Machine-learned estimates follow: all values approximate what the named method would give, and none is a calculation or measurement. Some random noise has been added.

Checked the ML-predicted r2SCAN segregation energy (negative when the best interface site is more stable than a site inside the semiconductor) for a single C interstitial at the interface of Y3Si5 on Ge(110) (remark: an idealized interface) and got about -3.9 eV.
The short answer is that the ML-predicted r2SCAN segregation energy for the V3Pd/Si(110) interface with one Sc atom in an interstitial position (remark: an idealized interface) is -2.4 eV.
For a system consisting of the Al-on-Ge substitution sitting between the TiN film and the Ge(001) surface (remark: an idealized interface), the ML-predicted r2SCAN bulk-to-interface segregation energy is about -0.6 eV.
If you need the interface segregation energy (referenced to the dopant inside the semiconductor, negative if the best interface site attracts it) for Sb substituting for Si at the junction of CuAl and Si(110) (remark: an idealized interface), ML-predicted r2SCAN gives -1.13 eV.
With ML-predicted r2SCAN, the segregation energy (energy change on moving the dopant from inside the semiconductor to its most stable interface site) for an interface between ZrSi and Ge(111) containing In at a site normally held by Ge (remark: an idealized interface) is about -0.9 eV.
For the segregation energy (negative when the best interface site is more stable than a site inside the semiconductor) for the ErSb (rock salt)/SiGe(110) heterointerface hosting interstitial Cu (remark: an idealized interface), the ML-predicted r2SCAN value is -1.9 eV.
